# Neural-network predictions

## Sr$_6$P$_3$N in R$\bar{3}$c, No. 167, (11$\bar{2}$0) surface, from the bulk band edges
ML-DFT-HSE06 results
ionization potential (IP): 2.54 eV

## K2PdBi2 in Cmcm, (130) surface, from the bulk band edges
ML-DFT-HSE06 results
ionization potential (IP): 3.16 eV

## SrMo$_2$O$_7$ in P1, No. 1, ($\bar{2}$11) surface, from the bulk band edges
ML-DFT-r2SCAN results
ionization potential (IP): 7.81 eV

## YBO$_2$Te in Cmc2$_1$, No. 36, (100) surface, from the bulk band edges
ML-DFT-HSE06 results
ionization potential (IP): 4.73 eV